Neural-network predictions (not first-principles results)

At the ML-r2SCAN+rVV10 shifted to the HSE06 gap level, orthorhombic C14H18N3OP (Cmc21) shows a Δn (long-wavelength limit) of 0.18. According to ML-r2SCAN+rVV10 shifted to the HSE06 gap, orthorhombic AcLiSnTe3 (Cmcm) has a Δn (long-wavelength limit) of 0.21. At the ML-r2SCAN+U shifted to the HSE06 gap level, tetragonal La3Mg4O48Sn16Ti9 (I-42m) shows a Δn (long-wavelength limit) of 0.08. At the ML-r2SCAN shifted to the HSE06 gap level, rhombohedral GeHfInNaSe6 (R-3m) shows a Δn (long-wavelength limit) of 0.4. At the ML-r2SCAN+U+rVV10 shifted to the HSE06 gap level, orthorhombic Br6Cl6InRb3U2 (Amm2) shows a Δn (long-wavelength limit) of 0.06. According to ML-r2SCAN shifted to the HSE06 gap, triclinic F13Li6O2Sc3 (P-1) has a Δn (long-wavelength limit) of 0.08. At the ML-r2SCAN shifted to the HSE06 gap level, monoclinic K3O6PuY2 (C2/m) shows a Δn (long-wavelength limit) of 0.10. According to ML-r2SCAN+rVV10 shifted to the HSE06 gap, orthorhombic MoO8Sb2 (Cmm2) has a Δn (long-wavelength limit) of 0.15. At the ML-r2SCAN+U shifted to the HSE06 gap level, orthorhombic AgO2Sb (Pmmn) shows a Δn (long-wavelength limit) of 0.17. According to ML-r2SCAN+rVV10 shifted to the HSE06 gap, HgSb2F12 (P-1) has a Δn (long-wavelength limit) of 0.015. According to ML-r2SCAN shifted to the HSE06 gap + SOC, Na3LaI6 (P-1) has a Δn (long-wavelength limit) of 0.016. At the ML-r2SCAN shifted to the HSE06 gap level, monoclinic AgKO3Pu (P21/m) shows a Δn (long-wavelength limit) of 0.25. According to ML-r2SCAN shifted to the HSE06 gap, orthorhombic Ag2B5IO9 (Pnn2) has a Δn (long-wavelength limit) of 0.15. According to ML-r2SCAN+rVV10 shifted to the HSE06 gap, monoclinic La4N2O3 (C2/m) has a Δn (long-wavelength limit) of 0.08. According to ML-r2SCAN shifted to the HSE06 gap, monoclinic ordered K0.125Li0.875AlCl4 (C2) has a Δn (long-wavelength limit) of 0.004. According to ML-r2SCAN shifted to the HSE06 gap, triclinic Ga2O12P3Rb3 (P-1) has a Δn (long-wavelength limit) of 0.010. According to ML-r2SCAN shifted to the HSE06 gap, triclinic Ag3K4Na3O12Os2 (P-1) has a Δn (long-wavelength limit) of 0.6. According to ML-r2SCAN shifted to the HSE06 gap + SOC, La3GaO4Se3 (Pbcn) has a Δn (long-wavelength limit) of 0.6. At the ML-r2SCAN+rVV10 shifted to the HSE06 gap level, monoclinic C2H7IO3S (P21/c) shows a Δn (long-wavelength limit) of 0.15. According to ML-r2SCAN+rVV10 shifted to the HSE06 gap, monoclinic FrS8Y5 (C2/m) has a Δn (long-wavelength limit) of 0.06. According to ML-r2SCAN+U shifted to the HSE06 gap, monoclinic F2SV (C2) has a Δn (long-wavelength limit) of 0.6. According to ML-r2SCAN+rVV10 shifted to the HSE06 gap, Cs2ZnGeSe4 (I-42m) has a Δn (long-wavelength limit) of 0.17. According to ML-r2SCAN+rVV10 shifted to the HSE06 gap, Hf4SnPb2Br8Cl4 (C2/c) has a Δn (long-wavelength limit) of 0.20. According to ML-r2SCAN+rVV10 shifted to the HSE06 gap, Tl2HgPaSe4 (R3) has a Δn (long-wavelength limit) of 0.11.